Provenance: each value below was estimated by a machine-learned model emulating the named method, and none was calculated or measured. Some random noise has been added.

Applied to Mg at a site normally held by Si at the interface of amorphous Lu0.8Ti0.2O1.6 on Si(001) (remark: an idealized interface; a learned potential made the glass), estimated r2SCAN gives the segregation energy (best interface site versus semiconductor bulk, negative values favour pile-up) as -1.8 eV.
In the case of La on Si(001) with the B_i defect at the interface (remark: an idealized interface), the segregation energy (final minus initial energy as the dopant leaves the semiconductor interior for the best interface site) from estimated r2SCAN is -4.13 eV.
The interfacial segregation energy (energy at the preferred interface site, taking the semiconductor interior as zero) obtained with estimated r2SCAN for interstitial Fe placed at the ScIr (relaxed from COD 1537629)-on-Si(111) interface (remark: an idealized interface) is about -2.4 eV.
Estimated r2SCAN predicts the minimum segregation energy (interface minus semiconductor interior, at the most favourable site) for an interface between TiPdGe and Si(001) containing an interstitial Ni atom (remark: an idealized interface) to be about -1.60 eV.
The segregation energy (negative when the best interface site is more stable than a site inside the semiconductor) that estimated r2SCAN assigns to interstitial Ta at the interface between amorphous Tm0.7Al0.3O0.91N0.39 and SiGe3(001) (remark: an idealized interface; a learned potential made the glass) is -6.3 eV.
The estimated r2SCAN number for the best-site segregation energy (interface minus semiconductor interior) of the ZrSi2/SiGe(001) heterointerface hosting a single Zn interstitial (remark: an idealized interface) is -1.78 eV.
Our estimated r2SCAN estimate of the energy of segregation (dopant at the optimal interface site minus dopant in the semiconductor) for the Ga/Ge(001) interface with the Ga_Ge substitutional defect (remark: an idealized interface) is -0.3 eV.
We consider the VRh3 (relaxed from COD 1523066)/Si(111) interface with an extra Ti atom between lattice sites (remark: an idealized interface), for which the estimated r2SCAN segregation energy (energy change on moving the dopant from inside the semiconductor to its most stable interface site) is -2.7 eV.
Our estimated r2SCAN estimate of the segregation energy (dopant energy at the best interface site minus that inside the semiconductor) for Sb on the Si sublattice at the boundary between Si(111) and a film of Ni3Ge (remark: an idealized interface) is -0.3 eV.
